Machine-learning estimates, not calculations

surrogate r2SCAN run on bixbyite scandium(III) oxide, Cu_i diffusion, charge state +1 finished: migration barrier = 0.78 eV
ML-HSE06 run on zinc blende boron arsenide, Hf_i diffusion, charge state 0 finished: migration barrier = 2.81 eV
estimated r2SCAN run on rhombohedral lithium tantalate, Sn_i diffusion, charge state +2 finished: migration barrier = 1.73 eV
surrogate r2SCAN run on rhombohedral lanthanum aluminum oxide, Pt_i diffusion, charge state +2 finished: migration barrier = 2.38 eV
ML-HSE06 run on 4H-silicon carbide, vacancy-assisted diffusion of substitutional As on C sites, charge state +2 finished: migration barrier = 5.48 eV
ML-estimated r2SCAN run on hexagonal boron nitride, Al_i diffusion, charge state 0 finished: migration barrier = 0.37 eV
ML-r2SCAN run on corundum aluminium oxide, vacancy-assisted diffusion of substitutional Cu on Al sites, charge state -5 finished: migration barrier = 2.26 eV
ML-HSE06 run on SnO2 in P42/mnm, Cd migration by the vacancy mechanism, rutile, on Sn's site, paired with a vacancy of Sn, charge -6 finished: migration barrier = 2.06 eV
ML-predicted r2SCAN run on bixbyite indium sesquioxide, Sn_i diffusion, charge state +2 finished: migration barrier = 1.38 eV
ML-estimated HSE06 run on hexagonal lanthanum(III) oxide, Cu_i diffusion, charge state -1 finished: migration barrier = 0.79 eV
ML-estimated r2SCAN run on diamond-cubic carbon, Sb_i diffusion, charge state -1 finished: migration barrier = 5.88 eV
ML-predicted r2SCAN run on rock salt tantalum monocarbide, vacancy-assisted diffusion of substitutional Bi on Ta sites finished: migration barrier = 4.97 eV
ML-predicted r2SCAN run on rock salt zirconium mononitride, vacancy-assisted diffusion of substitutional P on N sites finished: migration barrier = 4.27 eV
ML-predicted r2SCAN run on CdTe in F-43m, Cu migration by the vacancy mechanism, zinc-blende, on Cd's site, paired with a vacancy of Cd, charge -3 finished: migration barrier = 1.29 eV
ML-HSE06 run on cuprite dicopper oxide, B_i diffusion, charge state -1 finished: migration barrier = 1.24 eV
ML-predicted HSE06 run on ZnSe in F-43m, C migration by the interstitial mechanism, zinc-blende, charge -2 finished: migration barrier = 1.14 eV